Surrogate-model predictions

Formula  Method  Remark  Work of separation W_sep [J m⁻²]
InTaO4 (010) (wolframite structure)/Fe (110) interface  ML-estimated r2SCAN+rVV10  this method failed a lab check: a work of adhesion's change between two substrates  2.04
MgPdF6 (0001) on a hexagonal MoTe2 (0001) substrate  ML-estimated r2SCAN+rVV10  -  0.64